Wherever a method is named below, the value is a machine-learned estimate of what it would give, not a calculation or measurement. Some random noise has been added.

For reference, the surrogate r2SCAN segregation energy (final minus initial energy as the dopant leaves the semiconductor interior for the best interface site) for the La/Si(001) heterointerface hosting B at an interstitial site (remark: an idealized interface) is about -3.9 eV.
Surrogate r2SCAN predicts the interface segregation energy (referenced to the dopant inside the semiconductor, negative if the best interface site attracts it) for a single In atom replacing Si in the interfacial region of Ga/SiGe(001) (remark: an idealized interface) to be -0.75 eV.
For Se occupying one Si site at the interface of HfIr3 on Si(111) (remark: an idealized interface), the segregation energy (best interface site versus semiconductor bulk, negative values favour pile-up) expected from surrogate r2SCAN is about -2.6 eV.
Based on surrogate r2SCAN, the segregation energy (minimum dopant energy over interface sites minus its energy within the semiconductor) for Mo at an interstitial site at the TiSi2 (C54)/SiGe(110) interface (remark: an idealized interface) is estimated at about -2.09 eV.
System: the Ru_i defect at the plane of contact between Y5Ge3 and Si(001) (remark: an idealized interface); functional: surrogate r2SCAN; best-site segregation energy: -2.3 eV.
Using surrogate r2SCAN, we find that the interfacial segregation energy (energy at the preferred interface site, taking the semiconductor interior as zero) for C substituting for Si at the boundary between Si(001) and a film of amorphous Ga2O3 (remark: an idealized interface; a learned potential made the glass) is about -1.8 eV.
For O at an interstitial site in the interfacial region of Ti2Pd3 (relaxed from COD 1522188)/Si(001) (remark: an idealized interface), we find the surrogate r2SCAN interfacial segregation energy to be -0.4 eV.
Surrogate r2SCAN predicts the interface segregation energy (referenced to the dopant inside the semiconductor, negative if the best interface site attracts it) for the Y2Au/SiGe(110) interface with the Ru interstitial (remark: an idealized interface) to be about -2.3 eV.
In this work, the solute segregation energy (energy with the dopant at its preferred interface site less that with it in the semiconductor) for the Na_i defect at the interface of CoSi on Si(110) (remark: an idealized interface) at the surrogate r2SCAN level is -2.1 eV.
